# Approximate values from a learned model for known or invented materials (not first-principles results)

## dysprosia (Dy2O3) (C2/m), Nd_Dy
ML-r2SCAN with HSE06 band edges results
remark: further charges may be stable; 4f levels left out
E(+/0) - E_VBM: 0.50 eV

## P-62m TaN(10-11) on R-3m GaGeTe(0001)
ML-r2SCAN+rVV10 results
remark: this method failed a lab check
work of separation: 0.65 J/m2

## VB/AlGaN2(10-10) interface
ML-r2SCAN with HSE06 band edges results
remark: this method failed a lab check
n-SBH: 1.68 eV

## ordered Zn0.5Cd0.5Se (P-4m2), (001) surface, from the bulk band edges
ML-HSE06 results
ionization potential (IP): 5.91 eV

## AuBe/a-Al2O3 gate stack
ML-r²SCAN results
remark: a learned potential made the glass; this method failed a lab check
effective work function: 4.06 eV

## Hf4Ir3Pd (Pm)
ML-r²SCAN results
bulk modulus: 186 GPa

## Si0.62Mg0.17Y0.11B0.1O0.757N0.645 glass
ML-r2SCAN with HSE06's shift results
remark: a learned potential made the glass; this method failed a lab check
estimated band gap energy by the Tauc method: 4.89 eV

## Ba(110)/SrF2(111)
ML-r2SCAN+rVV10 results
remark: this method failed a lab check
work of separation: 0.38 J/m2

## PbTi2O6 (Pbcn)
ML-HSE06 results
estimated E_gap: 3.35 eV

## Lu(0001) grown on Rb2CaH4(001)
ML-r2SCAN+rVV10 results
remark: this method failed a lab check
work of separation: 0.71 J/m2

## Ti8Ge16O47Se (P1), (110) surface
ML-r²SCAN results
surface energy σ: 0.62 J/m2

## NaH(100) grown on TiO2(112) (I41/amd)
ML-r2SCAN+rVV10 with HSE06 band edges results
valence band lineup (NaH measured from TiO2): 2.60 eV

## In3SbO3 (Pnma), (101) surface
ML-r2SCAN+rVV10 results
surface energy σ: 0.61 J/m2

## Al3GaAg4Te4Se3S (Cc), temperature: 300
ML-r²SCAN results
r2SCAN-BTE orientationally averaged lattice thermal conductivity at room temperature in the isotopically pure limit: 0.59 W/m·K

## Nb3Te4 (C2/m)
ML-r²SCAN results
remark: without LO-TO splitting
ω_max(Γ): 232 1/cm

## tin (Sn) (I41/amd), Ga at infinite dilution
ML-r²SCAN results
ΔH_sol (elemental solute reference): 0.26 eV

## CaSnO3/Bi0.5La0.5ScO3 heterojunction, (001) orientation, at the in-plane lattice constant of YInO3
an ML model of a dielectric-dependent hybrid with spin–orbit coupling results
remark: this method failed a lab check
valence band lineup (CaSnO3 measured from La0.5Bi0.5ScO3): -1.52 eV

## CaCr(TeO4)2 (C2/m)
ML-HSE06 results
electronic contribution to the dielectric constant: 3.90

## 57.7TiO2·11.7Ta2O5·11Y2O3·19.6ZrO2 glass
ML-r²SCAN results
remark: a learned potential made the glass
static dielectric constant: 24.6

## Mn2HfB2 (P4/mbm), (201) surface
ML-r²SCAN results
WF: 4.28 eV

## Gd3Bi3AsPO14 (R3)
ML-r2SCAN+U results
bulk modulus: 96 GPa

## AgAcO2 (R-3m)
ML-GW (G0W0@r2SCAN) results
estimated E_gap: 4.11 eV

## Ge27Sb18Te47Se8 glass
ML-r2SCAN+D3 results
remark: a learned potential made the glass
energy of formation: 0.01 eV/atom

## Mg2Al2Se4S (P3m1), (0001) surface
ML-r2SCAN+rVV10 results
surface energy σ: 0.13 J/m2

## Li3Pm2TlPt (R3m), (10-10) surface
ML-r²SCAN results
surface energy σ: 0.85 J/m2

## Tl2Zn3Sb4 (Ibam)
ML-r2SCAN+rVV10 results
formation energy per atom: 0.00 eV/atom

## LiAsTeO6 (R3)
ML-HSE06 results
estimated E_gap: 3.50 eV

## Ca2NiZn (R3m), calcium vacancy diffusion, path: the easiest
ML-r2SCAN+rVV10 on a learned potential's paths results
migration barrier: 0.53 eV

## Zr3Fe3Si7 (P2/m), (112) surface
ML-r²SCAN results
surface energy σ: 1.78 J/m2

## La3Y9MgZn3O4 (P63/mmc)
ML-r2SCAN+rVV10 results
estimated E_gap: 0.00 eV

## Hf2Cu3Ni3Te19 (P1)
ML-HSE06 results
estimated E_gap: 0.00 eV

## RhO2/InAs(110) interface
ML-r²SCAN results
interfacial energy γ: -2.19 J/m2